Estimates for ideal, clean interfaces

Calculations on LiPd(0001)/Zr(0001) with estimated r2SCAN+rVV10 yield a work of separation W_sep of 4.18 J/m^2.

With estimated r2SCAN+rVV10, we obtain for TaSi2(10-10)/Na(110) a work of separation W_sep of 1.31 J/m^2.

Calculations on HfN(100)/YAg(111) with estimated r2SCAN+rVV10 yield a work of separation W_sep of 1.86 J/m^2.

Calculations on Pa(101)/AgScSe2(10-12) with estimated r2SCAN+rVV10 (remark: this method failed a lab check: work of separation) yield a work of separation W_sep of 2.21 J/m^2.

Calculations on Nb2Se3(10-1)/Ba2ZrS4(001) with estimated r2SCAN+rVV10 (remark: this method failed a lab check: work of separation) yield a work of separation W_sep of 0.43 J/m^2.

With estimated r2SCAN+rVV10, we obtain for In(001)/GaBO3(10-11) (remark: this method failed a lab check: work of separation) a work of separation W_sep of 0.92 J/m^2.

Calculations on Pd3B(001)/Ti5Si3(10-11) with estimated r2SCAN+rVV10 yield a work of separation W_sep of 3.67 J/m^2.

With estimated r2SCAN+rVV10, we obtain for NiSi2(111)/Ni3S2(01-12) a work of separation W_sep of 2.83 J/m^2.

With estimated r2SCAN+rVV10, we obtain for LiTl(100)/HfIr3(111) a work of separation W_sep of 2.57 J/m^2.

Calculations on I41/a ZrGeO4(001) on Pca21 ZrO2(100) with estimated r2SCAN+rVV10 yield a work of separation W_sep of 2.26 J/m^2.

With estimated r2SCAN+rVV10, we obtain for P42/nmc HfO2(100) on Cmce P(010) a work of separation W_sep of 0.41 J/m^2.

Calculations on Mo2C(010)/Ba2BiSbO6(10-14) with estimated r2SCAN+rVV10 (remark: this method failed a lab check: work of separation) yield a work of separation W_sep of 2.54 J/m^2.

Calculations on P4/mmm NbRu(110) on R-3c Al2O3(0001) with estimated r2SCAN+rVV10 (remark: this method failed a lab check: work of separation) yield a work of separation W_sep of 2.48 J/m^2.

With estimated r2SCAN+rVV10, we obtain for Pbca PdSe2(001) on F-43m GaSb(110) a work of separation W_sep of 0.32 J/m^2.

Calculations on Cd(0001) on a La2SiO5(−101) (X1 oxyorthosilicate type) substrate with estimated r2SCAN+rVV10 (remark: this method failed a lab check: a work of adhesion's change between two substrates) yield a work of separation W_sep of 0.54 J/m^2.

Calculations on YAg(110)/Hf2Si(101) with estimated r2SCAN+rVV10 yield a work of separation W_sep of 2.56 J/m^2.

Calculations on C2/m NbTe2(20-1) on C2/c Cu6Sn5(100) with estimated r2SCAN+rVV10 yield a work of separation W_sep of 0.71 J/m^2.

Calculations on Pd3S(111)/Sm2O2Te(103) with estimated r2SCAN+rVV10 (remark: this method failed a lab check: work of separation) yield a work of separation W_sep of 1.54 J/m^2.

Calculations on Al(001) on a BN(110) (zinc blende structure) substrate with estimated r2SCAN+rVV10 (remark: this method failed its lab check) yield a work of separation W_sep of 1.18 J/m^2.

Calculations on AlN(10-10)/Si2N2O(110) with estimated r2SCAN+rVV10 yield a work of separation W_sep of 1.86 J/m^2.

Calculations on LiPd(10-10)/CuSe2(010) with estimated r2SCAN+rVV10 yield a work of separation W_sep of 1.76 J/m^2.

Calculations on CaSb2O6(10-12)/Ar(100) with estimated r2SCAN+rVV10 yield a work of separation W_sep of 0.16 J/m^2.

With estimated r2SCAN+rVV10, we obtain for P4/mmm FePt(101) on Pna21 ZnGeN2(010) (remark: this method failed a lab check: work of separation) a work of separation W_sep of 1.92 J/m^2.

Calculations on 1T'-MoTe2(001)/La2O2Te(103) with estimated r2SCAN+rVV10 (remark: this method failed a lab check: work of separation) yield a work of separation W_sep of 0.43 J/m^2.

With estimated r2SCAN+rVV10, we obtain for ZrRh3(111)/Ru2B3(10-12) a work of separation W_sep of 5 J/m^2.

Calculations on Pm-3m NiAl(110) on P2/c GdTaO4(010) with estimated r2SCAN+rVV10 (remark: this method failed a lab check: work of separation) yield a work of separation W_sep of 0.92 J/m^2.

Calculations on ZrB12(100)/SiTe2(01-11) with estimated r2SCAN+rVV10 yield a work of separation W_sep of 1.56 J/m^2.

Calculations on P213 PdGa(111) on Pnma MoGe2(100) with estimated r2SCAN+rVV10 yield a work of separation W_sep of 2.91 J/m^2.

Calculations on TaSb2(20-1)/Ba2ZrO4(110) with estimated r2SCAN+rVV10 (remark: this method failed a lab check: work of separation) yield a work of separation W_sep of 1.01 J/m^2.

Calculations on BaNbO3(100)/TiO(201) with estimated r2SCAN+rVV10 yield a work of separation W_sep of 2.78 J/m^2.

Calculations on LaTe(100)/Gd2Ti2O7(100) with estimated r2SCAN+rVV10 (remark: this method failed a lab check: work of separation) yield a work of separation W_sep of 1.33 J/m^2.

Calculations on NiCl2(0001)/PbF2(111) with estimated r2SCAN+rVV10 yield a work of separation W_sep of 0.28 J/m^2.